Estimated by a model fitted to DFT

Calculations on hexagonal Nb$_{3}$Se$_{4}$(10-10) grown on full-Heusler Co$_{2}$FeAl(111) with surrogate r²SCAN+rVV10 yield an ideal work of separation of 2.36 J m⁻². With surrogate r²SCAN+rVV10, we obtain for tetragonal dihafnium silicide (211) grown on face-centered cubic lead(110) an ideal work of separation of 2.05 J m⁻². With surrogate r²SCAN+rVV10, we obtain for Pm-3m NdHg(110) on Fm-3m Co(100) an ideal work of separation of 2.94 J m⁻². Calculations on gallium oxide (100) (β-gallia structure) with an indium(101) overlayer with surrogate r²SCAN+rVV10 (remark: this method failed a lab check: a work of adhesion's change between two substrates) yield an ideal work of separation of 0.48 J m⁻². Calculations on titanium disilicide (111) (C54 structure) with an osmium(0001) overlayer with surrogate r²SCAN+rVV10 (remark: this method has passed no lab check, and failed one on pairs that react) yield an ideal work of separation of 4.14 J m⁻². Calculations on tetragonal tantalum dioxide (100) grown on cubic germanium telluride (100) with surrogate r²SCAN+rVV10 (remark: this method failed a lab check: work of separation) yield an ideal work of separation of 0.3 J m⁻². Calculations on hexagonal Ta$_{2}$GaC(0001) grown on tetragonal molybdenum dioxide (001) with surrogate r²SCAN+rVV10 yield an ideal work of separation of 3.52 J m⁻². Calculations on P63/mmc MnSb(10-10) on P63/mcm Zr5Si3(10-11) with surrogate r²SCAN+rVV10 yield an ideal work of separation of 2.31 J m⁻².